Machine-learning estimates, not calculations

surrogate r²SCAN+rVV10 predicts that the AgGaSe2(110) [I-42d]/ThCu2P2(0001) [P-3m1] interface has a W_sep of 0.55 J/m2.
surrogate r²SCAN+rVV10 predicts that Fm-3m Cu(100) on Cmcm Fe3Al2Si4(010) has a W_sep of 3.05 J/m2.
surrogate r²SCAN+rVV10 gives the YbIn(100) [Pm-3m]/Pd4S(001) [P-42_1c] interface a W_sep of 3.94 J/m2.
surrogate r²SCAN+rVV10 predicts that the Na(110) [Im-3m]/SrBiO3(010) [P2_1/c] interface (remark: this method failed a lab check: work of separation) has a W_sep of 1.91 J/m2.